# Learned estimates of DFT results for known or invented materials (not first-principles results)

Cs3Cd2NbS6 in C2/c by ML-r2SCAN+rVV10 -> energy separation ΔE to the next valence band 0.003 eV
Cu2HgSnS4 in I-42m, evaluated at temperature T = 300 K by ML-r2SCAN -> percentage contribution of tunneling to thermal conductivity 5.3
CrMnRhSn in F-43m by ML-r2SCAN -> logarithmic volume derivative of the magnetic moment 0.69
Cu4Ge3Ir3Pt6 in P3c1 by ML-r2SCAN -> elastic stiffness constant C11 356 GPa
SrGd2PtO5 in P4/mbm by ML-r2SCAN -> binding energy of the hole polaron 219 meV
Sr2PtS2Se2 in P1, evaluated at temperature T = 300 K by ML-r2SCAN -> constant-volume volumetric heat capacity ρc_v 1.57 MJ/(m³ K)
Mn9InCu5Ge3P13 in Pmm2 by ML-r2SCAN -> quasi-static Q_LSPR (−ε1/ε2) at 633 nm 0.01
Ag4SnPb3Br3Cl9 in Cmm2 by ML-rev-vdW-DF2 -> density 5.25 g/cm3
Ba3BiV3O12 in C2/m by ML-r2SCAN shifted to the HSE06 gap -> Abbe number Vd 25.6
Hf4ScIn3GaCu4Ge3 in F-43m by ML-r2SCAN -> energy of the lowest plasmon mode 15.0 eV
Ag2CdSiTeS3 in Cm by ML-r2SCAN -> energy separation ΔE to the next valence band 0.431 eV
Ca3CSe in Pm-3m by ML-r2SCAN -> density 3.02 g/cm3